Estimated by a model fitted to DFT

At the estimated HSE06 level, an interstitial Mn atom paired with P on the Si sublattice at nearest-neighbour distance in diamond cubic Si (remark: shallow levels aren't counted) shows a ε(+2/+1) − E_V of 0.54 eV.
At the ML-HSE06 level, the Sb_Zr-Co_i complex in monoclinic ZrO2 (remark: shallow levels aren't counted) shows a E(+2/0) − E_VBM of 3.28 eV.
According to ML-predicted HSE06, the first-neighbour pair formed by the Y_Hf substitutional defect and one O atom in an interstitial position in monoclinic HfO2 in P21/c (remark: shallow levels aren't counted) has a transition level above valence band (0/-1) of 1.21 eV.
At the estimated HSE06 level, a single Ba atom replacing Be directly beside one Hf atom in place of a host Be atom in α-BeO (remark: shallow levels aren't counted) shows a transition level above valence band (-2/-3) of 9.07 eV.
At the surrogate HSE06 level, boron substituting for carbon next to an extra, interstitial hydrogen atom in diamond (remark: shallow levels aren't counted) shows a -1/-2 charge-state transition energy above the VBM of 5.05 eV.
At the ML-predicted HSE06 level, Bi on Si's site next to In on C's site in 4H-SiC in P63mc (remark: shallow levels aren't counted) shows a transition level for +2/+1 relative to the VBM of 0.58 eV.
At the ML-predicted HSE06 level, the nearest-neighbour pair of the Sb_Sr substitutional defect and the Cu_i defect in tetragonal SrTiO3 (remark: shallow levels aren't counted) shows a +2/0 charge-state transition energy above the VBM of 3.12 eV.
According to estimated HSE06, the Br_Si-N_Ge pair in zinc-blende SiGe in F-43m (an ordered alloy) (remark: shallow levels aren't counted) has a transition level above valence band (+2/0) of 0.55 eV.
At the ML-predicted HSE06 level, a complex of C on the Ga site and a Ga vacancy in monoclinic Ga2O3 (remark: shallow levels aren't counted) shows a transition level above valence band (0/-1) of 1.63 eV.
According to ML-HSE06, C on the Si site paired with a Li_i interstitial in alpha-quartz SiO2 in P3221 (remark: shallow levels aren't counted) has a (+2/+1) level measured from the valence band maximum of 0.06 eV.
At the surrogate HSE06 level, Sc substituting for Zn adjacent to an extra F atom between lattice sites in sphalerite (ZnS) (remark: shallow levels aren't counted) shows a +1/0 level relative to the VBM of 0.07 eV.
At the ML-estimated HSE06 level, a Ga atom occupying an Al lattice site paired with an interstitial vanadium atom in θ-Al2O3 in C2/m, monoclinic (remark: shallow levels aren't counted) shows a (2+/+) charge transition level above the VBM of 3.41 eV.
According to estimated HSE06, an extra, interstitial chromium atom next to an extra, interstitial nitrogen atom in Cu2O in Pn-3m (remark: shallow levels aren't counted) has a (+1/0) level measured from the valence band maximum of 1.38 eV.
At the estimated HSE06 level, the Zr_Ge-V_Ge complex in rutile GeO2 (remark: shallow levels aren't counted) shows a transition level for -3/-4 relative to the VBM of 2.1 eV.
According to ML-HSE06, a single N vacancy with I on the N sublattice as its nearest neighbour in β-Si3N4 (remark: shallow levels aren't counted) has a transition level for +1/0 relative to the VBM of 3.67 eV.
According to ML-estimated HSE06, a nearest-neighbor pair of a C_i interstitial and a fluorine atom occupying an oxygen site in HfZrO4 in Pc (an ordered alloy) (remark: shallow levels aren't counted) has a (+5/+3) level measured from the valence band maximum of 2.84 eV.
At the ML-estimated HSE06 level, the Ta-on-Al substitution immediately neighbouring a single N vacancy in wurtzite AlN in P63mc (remark: shallow levels aren't counted) shows a transition level above valence band (+2/+1) of 2.4 eV.
According to ML-predicted HSE06, the nearest-neighbour pair of the In-on-Ga substitution and Na at a site normally held by Ga in wurtzite GaN (remark: shallow levels aren't counted) has a location of ε(0/-1) above the valence band edge of 0.62 eV.
At the estimated HSE06 level, Br occupying one F site in the first coordination shell of substitutional Mo on the Ca site in cubic CaF2 (remark: shallow levels aren't counted) shows a +1/0 level, VBM-referenced of 6.04 eV.
At the ML-estimated HSE06 level, a Re atom occupying a Si site next to a Li_i interstitial in Si2N2O in Cmc21 (remark: shallow levels aren't counted) shows a transition level above valence band (+1/0) of 3.47 eV.
According to ML-predicted HSE06, Sn on Ti's site next to interstitial vanadium (V, which isn't a vacancy) in rutile TiO2 in P42/mnm (remark: shallow levels aren't counted) has a (+1/0) charge transition level above the VBM of 3.02 eV.
At the estimated HSE06 level, a complex of a Fe_Ga substitution and interstitial F in CuAu-type InGaAs2 (an ordered alloy) (remark: shallow levels aren't counted) shows a ε(0/-1) above the valence band maximum of 0.27 eV.
According to ML-estimated HSE06, Ca on In's site next to interstitial F in c-In2O3 (remark: shallow levels aren't counted) has a -1/-2 level relative to the VBM of 1.56 eV.